Approximate values: calculated results with some random noise added.

Result for Sc migration by the vacancy mechanism in HfO2 (Pca21, polar orthorhombic, on Hf's site, paired with a vacancy of Hf, charge -5) (remark: The guest and the vacancy have formal charges of one sign, so they may repel, and be kept together only by the definition; The r2SCAN search in 96 sites also met a path whose top is at only about 2.2 eV), approximate r2SCAN meta-GGA level, activation barrier for migration along the (0 1 0) plane (upper bound): about 2.81 eV.
The approximate r2SCAN+rVV10 with HSE06 band edges data give the conduction band offset (Ag$_{3}$PO$_{4}$ relative to NiO) for cubic Ag$_{3}$PO$_{4}$ (110)/rock-salt NiO (100) as about -3.0 eV.
For the acceptor level (-/0) above E$_{v}$ of an O vacancy defect neighboring Si at the Zr position in monoclinic O$_{2}$Zr (P2$_{1}$/c), approximate r2SCAN meta-GGA yields 3.48 eV.
Within the approximate r2SCAN meta-GGA approximation, the unrelaxed W$_{sep}$ for crystalline Hf$_{3}$MoN$_{4}$ on an amorphous Al$_{2}$O$_{3}$ substrate, with 7 O/nm² at the interface (remark: a learned potential made the glass) takes the value about 4.3 J m⁻².
In the case of Si-site S at the junction of amorphous Co$_{0.50}$Si$_{0.50}$ with Si (sample no. 2, layer 2, site no. 4, local environment: 1 Co, 4 Si), the energy of segregation from the bulk from approximate r2SCAN (VASP, relaxed) is about -1.70 eV.
This section concerns Li at the Ga position neighboring Cd at the Ga position in GaN, whose triple acceptor level (3-/2-) above E$_{v}$ in approximate HSE06 hybrid DFT is about 2.6 eV.
Within the approximate r2SCAN meta-GGA approximation, the association energy (energy cost of separating the pair) for (Li$_{\mathrm{Be}}$–Vac$_{\mathrm{O}}$)′ formed from Li$_{\mathrm{Be}}$′ + Vac$_{\mathrm{O}}^{×}$ for an O vacancy defect neighboring Li at the Be position in bromellite (BeO) takes the value about 0.23 eV.
For Mg on Zn's site next to a vacancy of Ga in InGaZnO4 (P2/m, an ordered alloy) (remark: v_Ga can rearrange into a lower defect), the association energy (energy cost of separating the pair) for (Mg$_{\mathrm{Zn}}$–Vac$_{\mathrm{Ga}}$)′′′ formed from Mg$_{\mathrm{Zn}}^{×}$ + Vac$_{\mathrm{Ga}}$′′′ at the approximate PBE0 level of theory is about 0.24 eV.
According to approximate r2SCAN+rVV10, the unrelaxed work of adhesion for monolayer PdS2 on Pt(111) (remark: the sheet didn't stay whole) equals 1.66 J m⁻².
When a substitutional Ge atom neighboring a substitutional Al atom in cubic diamond (C) is treated with approximate r2SCAN meta-GGA, the acceptor level (-/0) above E$_{v}$ is 2.78 eV.
System: Cd on Ga's site next to Mg on Ga's site in wurtzite GaN (P63mc); functional: approximate r2SCAN meta-GGA; relative energy of the most stable configuration found at 4.5 Å separation (q = -2, closest pair set to zero): -0.45 eV.
Estimated energy at the top of the highest solute-atom jump for the Ge–vacancy pair moving on the Ti sublattice in anatase O$_{2}$Ti (-4 charge state) (remark: The r2SCAN search in 96 sites also met a path whose top is at only about 2.0 eV) (approximate HSE06 hybrid DFT): 2.58 eV.
For reference, the approximate HSE06 hybrid DFT association energy (energy cost of separating the pair) for (Sn$_{\mathrm{Si}}$–C$_{\mathrm{i}}$)′ formed from Sn$_{\mathrm{Si}}^{×}$ + C$_{\mathrm{i}}$′ for Sn on Si's site next to interstitial C in diamond cubic Si (Fd-3m) is 0.08 eV.
With the approximate HSE06 hybrid DFT functional, the association energy (energy cost of separating the pair) for neutral defects for a substitutional Si atom neighboring a substitutional Si atom in Ge works out to about 0.0 eV.
Approximate r2SCAN meta-GGA puts the migration barrier ΔE$_{m}$ in all three dimensions (upper limit) for the P–vacancy pair moving on the Si sublattice in C54 Si$_{2}$Ti at 0.82 eV.
